Provenance: each value below was estimated by a machine-learned model emulating the named method, and none was calculated or measured. Some random noise has been added.

The surrogate HSE06 prediction for the binding energy (cost of moving the two defects far apart, all species neutral) of a complex of the Nb interstitial and Cr at a site normally held by Zn at nearest-neighbour separation in zinc-blende ZnTe is 2.50 eV.
The pair dissociation energy (energy needed to split the neutral pair into isolated neutral defects) that surrogate HSE06 assigns to a defect pair in TiO2 (P42/mnm) with a single Ni interstitial next to a single C atom replacing O is about 2.1 eV.
Going by surrogate HSE06, the pair binding energy for O at an interstitial site with Bi at a site normally held by O as its nearest neighbour in bixbyite Y2O3 (remark: all defects neutral) should be 1.9 eV.
Based on surrogate HSE06, the pairing energy (isolated neutral defects minus neutral pair, positive if bound) for Bi at a site normally held by Te paired with the Al_i defect at nearest-neighbour distance in ZnTe (F-43m) is estimated at 2.4 eV.
The surrogate HSE06 data give the pairwise binding energy for the C adatom and substitutional B on the Mo site side by side in monolayer MoSe2 (remark: all defects neutral) as 3.3 eV.
Modelling one Sc atom in place of a host B atom paired with F at a site normally held by N at nearest-neighbour distance in BN (F-43m) with surrogate HSE06, one finds that the defect binding energy (pair and separate parts all uncharged, positive means bound) is 2.08 eV.
Q: What is the surrogate HSE06 binding energy (energy released when two neutral defects form a neutral pair) for an extra Ta atom between lattice sites directly beside an extra O atom between lattice sites in GaN (P63mc)? A: 4.5 eV.
